Estimates for ideal, clean interfaces

- Ag<sub>3</sub>Sn(001) [Pmmn]/MgPd(110) [Pm-3m]: ML-predicted r2SCAN+rVV10 ideal work of separation 1.88 J/m^2